Estimates, from a fitted model

Columns: ML-estimated Debye temperature [K]; ML-estimated room-temperature thermal conductivity [W/m·K]
Bi2Co2LaSe2O4 | 243, 1.42
Fe0.4Co0.6Sb2S4 | 243, 1.24
LaPb3Br9 | 129, 0.316
Yb5Ru | 137, 1.10
monoclinic Ga2Se0.6O2.4 (C2/m) | 415, 5.8
Co2HfSe | 322, 9.0
PPd5.85Rh0.15 | 257, 21.9
Hf6Ni6C | 298, 6.5